Learned estimates of DFT results for possibly hypothetical materials.

We ran ML-HSE06 + spin-orbit coupling on an In0.3125Ga0.6875As0.5Sb0.5/In0.0625Al0.875Ga0.0625As heterostructure, strained to In0.0625Ga0.9375As (001) (remark: this method failed a lab check) and found that its CBO (In0.0625Al0.875Ga0.0625As relative to In0.3125Ga0.6875As0.5Sb0.5) is 0.2 eV. We ran ML-r2SCAN+rVV10 on hexagonal tungsten mononitride (10-10) on 6H silicon carbide (0001)B (remark: this method failed a lab check) and found that its ideal work of separation is 2.5 J m⁻². We ran ML-r2SCAN+rVV10 on tetragonal LiSiBS4 (I-4, tetragonal) (remark: without LO-TO splitting) and found that its highest optical phonon frequency at Γ is 659 1/cm. When cubic dysprosium dihydride (110) on rhombohedral GST124 (0001) is calculated with ML-r2SCAN+rVV10 (remark: this method failed a lab check), the ideal work of separation is 1.3 J m⁻². When monoclinic MnCr2O5 (C2/c, monoclinic) is calculated with ML-r2SCAN+U, the G-modulus is 111 GPa. We ran ML-DFT-r2SCAN on trigonal RhAlTeO6 (P-31c, trigonal) and found that its ε_elec from r2SCAN is 5.4. When the vanadium diselenide/zirconium trisulfide monolayer contact is calculated with ML-r2SCAN+rVV10 with HSE06 band edges (remark: this method failed a lab check), the n-SBH is 0.5 eV. When monoclinic BaGeSe2 (P2_1/m, monoclinic) is calculated with ML-r2SCAN+rVV10, the effective hole mass is 0.9 m_0. We ran ML-r2SCAN+rVV10 with HSE06 band edges on an orthorhombic lanthanum scandate (100)/cubic gallium arsenide (110) stack and found that its VBO (LaScO3 relative to GaAs) is -3.2 eV. When triclinic La5C2Cl9 (P-1, triclinic) is calculated with ML-DFT-r2SCAN, the E_f is -2.3 eV atom⁻¹. We ran ML-DFT-r2SCAN on hexagonal Mo2CAu (P6_3/m, hexagonal) and found that its G-modulus is 87 GPa. When the tetragonal La8RhPt5(210) surface (I-4, tetragonal) is calculated with an ML model of the study of adsorption in HSE06+D4 (starting from r2SCAN's structures), the ΔE_ads of H (HSE06-D4) is -0.9 eV.